Surrogate-model predictions

monoclinic hafnium dioxide, La(Hf)-Coᵢ associate by ML-estimated HSE06 → binding energy Eb for (La(Hf)–Coᵢ)¹⁺ formed from La(Hf)¹⁻ + Coᵢ²⁺ (isolated defects minus complex) 0.72 eV